Estimated by a model fitted to DFT

monoclinic HfO2, nearest-neighbour configuration of substitutional Zr on the Hf site and substitutional P on the Hf site
functional: ML-estimated HSE06
fixed-charge binding energy for P_Hf(-3) + Zr_Hf(0) → P_Hf–Zr_Hf(-3): 0.12 eV